Within ML-r²SCAN, ZrAl2 (P6/mmm) is found to have an interband ε2 (2 eV) of 21.0.
orthorhombic Mg5ZrGe6 (Cmmm, No. 65) was studied in ML-r²SCAN, where its interband ε2 (2 eV) equals 14.3.
Within ML-r²SCAN, orthorhombic Pt3Ge2 (Cmcm, No. 63) is found to have an interband ε2 (2 eV) of 17.7.
tetragonal ScCuGeSb (P4/nmm, No. 129) was studied in ML-r²SCAN, where its interband ε2 (2 eV) equals 14.3.
tetragonal Sr2Nb5Fe3CuRh (P4/mmm, No. 123) was studied in ML-r²SCAN, where its interband ε2 (2 eV) equals 22.2.
orthorhombic Ca2AgGe2Si (Fmmm, No. 69) was studied in ML-r²SCAN, where its interband ε2 (2 eV) equals 14.7.
orthorhombic Ba2Ag3Sn (Pmc2_1, No. 26) was studied in ML-r²SCAN, where its interband ε2 (2 eV) equals 16.3.
tetragonal La2RhTiAs2O2 (P-4m2, No. 115) was studied in ML-r²SCAN, where its interband ε2 (2 eV) equals 5.21.
Within ML-r²SCAN, orthorhombic AgIrO3 (Pmmm, No. 47) is found to have an interband ε2 (2 eV) of 3.47.
tetragonal Y2TaAg3Pd2Pt (P4/mmm, No. 123) was studied in ML-r²SCAN, where its interband ε2 (2 eV) equals 16.1.
Within ML-r²SCAN, tetragonal V2ZnAl (P4/mmm, No. 123) is found to have an interband ε2 (2 eV) of 24.9.
orthorhombic Y7ZrWN2O3 (Fmmm, No. 69) was studied in ML-r²SCAN, where its interband ε2 (2 eV) equals 12.1.
rhombohedral Mg2Zn3In (R-3m, No. 166) was studied in ML-r²SCAN, where its interband ε2 (2 eV) equals 23.8.
orthorhombic SrIr2Ga5 (Immm, No. 71) was studied in ML-r²SCAN, where its interband ε2 (2 eV) equals 16.5.
Within ML-r²SCAN, orthorhombic HfZr2IrAu2Al3 (Amm2, No. 38) is found to have an interband ε2 (2 eV) of 19.5.
monoclinic Ta3WMoAs4 (Cm, No. 8) was studied in ML-r²SCAN, where its interband ε2 (2 eV) equals 21.4.